Estimates, from a fitted model

Table. ML-estimated energy gap [electron volts].
LaTl2InSe4 1.65
RbS3 2.41
Fe₁.₅Sb₀.₅Se₃ 0.72
Cs₀.₂Rb₁.₈ZrCl₄Br₂ 3.78
TlErTe2 0.98
Sb₁.₁₈Bi₀.₈₂Se₂.₇₃S₀.₂₇ 0.93
Bi₃Rb₂ 0.11
PbSe₃ 0.91
CsAg₄.₉₅Cu₀.₀₅Te₃ 0.65
Ca₃Cu₁.₉₄Be₀.₀₆Cl₂O₄ 1.48
Li₀.₇₅Na₀.₂₅ZnP 1.97
Y₄TiSe₅S₅ 0.93
Ba₃Al₁.₉B₀.₁As₄ 1.28
KSb5Se0.03S7.97 1.64
HoHSe0.9Mn0.1 1.54
SrS₆ 2.57
Rb₁.₇Cs₀.₃TeBr₆ 2.08
Ge₀.₈₅₂₆Si₀.₀₁₇₄Mn₀.₀₅Ho₀.₀₈Te 0.70
CdHg₃(SeCl₂)₂ 2.35
Ga₀.₇₉₆In₀.₂₀₄As₀.₁₄Sb₀.₈₆ 0.55
BaHgSnTe₄ 1.17
In6SiTe9.4S0.6 1.05
Mg0.06Sr0.94O 5.62
Na₂Mg₃S₄O₁₂ (P2₁/c, No. 14) 6.37
K₀.₅Na₀.₅CuSe 1.47
Tb₂TiNiO₆ 2.41
InSb₀.₂₉As₀.₇₁ 0.18
Mn₀.₀₄Ca₀.₉₆O 5.38
Li₆Dy₂C₆SeO₂₁ 5.35
germanium antimonide 0.63
Cs0.17K0.83AsSe2 1.82
W₀.₉₂Pb₂Mo₀.₀₈O₅ 3.92